## beryllium selenide BeSe in Fm-3m, (331) facet
ML-r²SCAN+rVV10 results
E_surf: 0.21 J/m2